Rough figures, taken from calculations and perturbed at random

Compound, Space group, Case, Functional, Remark, Result
diamond cubic Si, Fd-3m, Te at a Si site next to an O atom at an interstitial site, approximate HSE06, -, +2/+1 level relative to the VBM 0.3 eV
zinc-blende InP, F-43m, Be on In's site next to P on In's site, approximate HSE06, -, binding energy (positive if they attract) (Be_In(-1) + P_In(0) → Be_In–P_In(-1)) 0.22 eV
wurtzite GaN, P63mc, Cd occupying one Ga site immediately neighbouring As occupying one N site, approximate HSE06, As_N–Cd_Ga can rearrange into a lower defect, "0/-1 level, VBM-referenced 1.25 eV"
monoclinic HfO2, P21/c, tungsten substituting for hafnium paired with a V_Hf vacancy, approximate HSE06, W_Hf–v_Hf(-4) may not be converged; W_Hf–v_Hf can rearrange into a lower defect, location of ε(-3/-4) above the valence band edge 4.41 eV
Si2N2O, Cmc21, B on Si's site next to B on Si's site, approximate HSE06, -, binding energy of the complex formed via B_Si(-1) + B_Si(-1) → B_Si–B_Si(-2) -1.05 eV
bulk hexagonal BN, -, complex of a B atom occupying a N site and Si at a B site, approximate HSE06, -, E(+1/0) − E_VBM 1.9 eV
4H-SiC, P63mc, Cl at a C site next to Mg substituting for Si, approximate HSE06, -, binding energy (positive if they attract) (Cl_C(+2) + Mg_Si(-2) → Cl_C–Mg_Si(0)) 3.14 eV
α-Al2O3, -, C_O-Cu_i pair, approximate HSE06, a level of C_O–Cu_i may be missing, E_B (neutral) 5.54 eV
α-quartz SiO2, -, first-neighbour pair formed by the Hf-on-Si substitution and the S-on-O substitution, approximate HSE06, some electrons of Hf_Si–S_O(-2) may be the host's own; the host may rearrange around Hf_Si–S_O(-2), binding energy (positive if they attract) (Fermi level at the conduction band's bottom) 1.62 eV
rhombohedral LaAlO3, -, vacant La site and substitutional Si on the Al site side by side, approximate HSE06, the host may rearrange around Si_Al–v_La(+2); a lower state of Si_Al–v_La(+2) may be missing; the host may rearrange around Si_Al–v_La(+1), +2/+1 ionization level above the VBM 0.08 eV
hexagonal La2O3, -, vacancy-mediated Ge_La (V_La partner) [-2], approximate r2SCAN, "The lowest form's or the saddle's largest moves, in the smaller cell and then in HSE06, add up to over 0.8 Å, so HSE06's value is less sure", rate-limiting migration barrier (within the (0 0 1) plane) 1.82 eV
wurtzite AlN, -, yttrium replacing an aluminum atom next to a vacancy on the aluminum site, approximate HSE06, Y_Al–v_Al can rearrange into a lower defect; v_Al can rearrange into a lower defect, pair binding energy (Y_Al(0) + v_Al(-3) → Y_Al–v_Al(-3)) 1.04 eV